Estimated by a model fitted to DFT

alpha-quartz SiO2 (space group P3221), interstitial Cu next to interstitial Na
functional: surrogate hybrid DFT (HSE06)
pair binding energy (Cuᵢ′ + Naᵢ• ⇌ (Cuᵢ-Naᵢ)×, positive = bound): 1.8 eV

HfO₂ (space group Pca2₁), vacancy–rhenium defect pair (v_O–Re_Hf)
functional: surrogate hybrid DFT (HSE06)
pair binding energy (Re_Hf′′′ + v_O× ⇌ (Re_Hf-v_O)′′′, positive = bound): 1.58 eV

HfZrO4 (space group Pc), Ti on Zr's site next to interstitial Be, an ordered alloy
functional: ML-hybrid DFT (HSE06)
pair binding energy (Ti_Zr× + Beᵢ•• ⇌ (Ti_Zr-Beᵢ)••, positive = bound): 0.45 eV

GaN, lithium–silver defect pair (Li_Ga–Ag_Ga)
functional: ML-hybrid DFT (HSE06)
pair binding energy (Ag_Ga′ + Li_Ga′ ⇌ (Ag_Ga-Li_Ga)′′, positive = bound): 0.23 eV

AsGa, phosphorus–copper defect pair (P_As–Cu_Ga)
functional: ML-predicted hybrid DFT (HSE06)
pair binding energy (neutral defects, positive = bound): 0.19 eV

bixbyite In2O3 (space group Ia-3), Fe on In's site next to Ti on In's site
functional: ML-predicted hybrid DFT (HSE06)
pair binding energy (neutral defects, positive = bound): 0.62 eV

TeZn, nickel–beryllium defect pair (Niᵢ–Beᵢ)
functional: surrogate hybrid DFT (HSE06)
pair binding energy (neutral defects, positive = bound): 0.36 eV

4H-CSi, sulfur–germanium defect pair (S_C–Ge_C)
functional: ML-predicted hybrid DFT (HSE06)
pair binding energy (neutral defects, positive = bound): -0.09 eV

cubic Sc2O3 (space group Ia-3), La on Sc's site next to Zr on Sc's site
functional: ML-estimated hybrid DFT (HSE06)
pair binding energy (La_Sc• + Zr_Sc• ⇌ (La_Sc-Zr_Sc)••, positive = bound): -0.11 eV

hexagonal BN, phosphorus–calcium defect pair (P_B–Ca_B)
functional: ML-estimated hybrid DFT (HSE06)
pair binding energy (neutral defects, positive = bound): 2.88 eV

OZn, lithium–arsenic defect pair (Li_Zn–As_O)
functional: ML-predicted hybrid DFT (HSE06)
pair binding energy (As_O••• + Li_Zn′ ⇌ (As_O-Li_Zn)••, positive = bound): 2.78 eV

GaSb, sodium–titanium defect pair (Naᵢ–Ti_Ga)
functional: surrogate hybrid DFT (HSE06)
pair binding energy (Ti_Ga• + Naᵢ• + 2 e⁻ ⇌ (Ti_Ga-Naᵢ)×, positive = bound): 0.08 eV

beta-Ga₂O₃, phosphorus–molybdenum defect pair (P_Ga–Mo_Ga)
functional: ML-hybrid DFT (HSE06)
pair binding energy (Mo_Ga• + P_Ga•• ⇌ (Mo_Ga-P_Ga)•••, positive = bound): -0.51 eV

diamond cubic Si (space group Fd-3m), In on Si's site next to interstitial Be
functional: ML-predicted hybrid DFT (HSE06)
pair binding energy (In_Si′ + Beᵢ•• ⇌ (In_Si-Beᵢ)•, positive = bound): 1.24 eV

m-O₂Zr, carbon–silver defect pair (C_Zr–Ag_Zr)
functional: ML-hybrid DFT (HSE06)
pair binding energy (Ag_Zr• + C_Zr•• ⇌ (Ag_Zr-C_Zr)•••, positive = bound): 1.1 eV

corundum (Al₂O₃), vacancy–barium defect pair (v_O–Ba_Al)
functional: ML-estimated hybrid DFT (HSE06)
pair binding energy (Ba_Al′ + v_O× ⇌ (Ba_Al-v_O)′, positive = bound): 1.49 eV